crystal & space group & method & reflectance (633 nm) [%] \\
\hline
Sr4Ca5 & C2/m & ML-DFT (r2SCAN) & 77.3 \\